# Properties predicted by machine learning for known or invented materials (not calculations)

With ML-r2SCAN meta-GGA, we obtain for amorphous Ni36Si33Mg31 oxynitride with 30% N (remark: a learned potential made the glass) a formation energy of -2.07 eV atom⁻¹.
Calculations on YAgTeS (space group R-3m) with ML-r2SCAN and r2SCAN+rVV10 yield an εs of 15.8.
Calculations on KH₂AsO₂ (space group #15) with ML-HSE06 hybrid DFT yield an electronic contribution to the dielectric constant of 2.51.
Calculations on a Sb-for-Ge substitution in krieselite (Al₂GeO₄F₂) with ML-HSE06 hybrid DFT (remark: further charges may be stable) yield a (-/0) CTL above the VBM of 4.71 eV.
With ML-HSE06 hybrid DFT, we obtain for ordered NdIn₀.₀₆₂₅Al₀.₉₃₇₅O₃ (space group #148) an E_form of -3.34 eV atom⁻¹.
Calculations on SnBiAs (space group #8) with ML-r2SCAN+rVV10 yield a predicted energy gap of 0.00 eV.
Calculations on Fe(110)/fluorite-type SrF₂(111) with ML-r2SCAN+rVV10 with HSE06 band edges yield an n-type Schottky barrier height of 3.06 eV.
With ML-r2SCAN meta-GGA, we obtain for Hf₃Zr₂Al₃Ga₁₈Co₄ (space group #12) a ħω_p of 2.91 eV.
Calculations on amorphous W63Pt13Ir24 with ML-r2SCAN meta-GGA (remark: a learned potential made the glass) yield a dens. of 16.65 g/cc.
Calculations on Sr₂Be₇ (space group #63) with ML-r2SCAN meta-GGA yield a ħω_p of 3.04 eV.
With ML-HSE06 hybrid DFT, we obtain for BaCu2Sn4S8 (space group Ama2) a predicted energy gap of 1.69 eV.
Calculations on a (110) slab of LiZr₃In₄ (space group #139) with ML-r2SCAN+rVV10 yield an electron work function of 3.98 eV.
Calculations on BaNb₂O₄ (space group #59) (300 K) with ML-r2SCAN+U yield an isotopically pure lattice thermal conductivity of 16.8 W/(m·K).
With ML-r2SCAN+rVV10 with HSE06 band edges, we obtain for monolayer HfSe₂ in contact with Ti₃C₂Cl₂ (remark: this method failed a lab check) an n-type Schottky barrier height of 0.23 eV.
With ML-HSE06 with spin–orbit coupling, we obtain for the InP₀.₆₈₇₅Sb₀.₃₁₂₅/In₀.₅₆₂₅Ga₀.₄₃₇₅As₀.₉₃₇₅P₀.₀₆₂₅ heterojunction grown on InP(110) (remark: this method failed a lab check) a CBO (In₀.₅₆₂₅Ga₀.₄₃₇₅As₀.₉₃₇₅P₀.₀₆₂₅ relative to InP₀.₆₈₇₅Sb₀.₃₁₂₅) of -0.29 eV.
Calculations on a (101) slab of Cs₂TlBi (space group #11) with ML-r2SCAN meta-GGA yield a surface energy per unit area of 0.16 J/m^2.
With ML-r2SCAN+rVV10 with HSE06 band edges, we obtain for Rh(001)/β-NaFeO2-type MgSiN₂(010) an n-type Schottky barrier height of 3.24 eV.
With ML-r2SCAN meta-GGA, we obtain for Ba₂SnO₂Se₂ (space group #139) an electron effective mass m* of 0.201 m0.
With ML-RPBE, we obtain for a (010) slab of BaTa₁₂S₁₆ (space group #8) an adsorption energy of atomic nitrogen at the GGA-RPBE level of -1.30 eV.
With ML-r2SCAN meta-GGA, we obtain for Co₂₆O₃Y₂₁ (space group #6) a compression modulus of 93 GPa.
Calculations on AlRhS3 (space group R-3) with ML-r2SCAN+rVV10 yield a predicted energy gap of 1.19 eV.
Calculations on the (110) surface of VMo3 (space group Fm-3m) with ML-RPBE yield an adsorption energy of atomic hydrogen at the GGA-RPBE level of -0.67 eV.
Calculations on a (101) slab of MgNi₃ (space group #139) with ML-r2SCAN meta-GGA yield an electron work function of 3.85 eV.
With ML-r2SCAN meta-GGA, we obtain for NaBaBi (space group #62) a compression modulus of 25.0 GPa.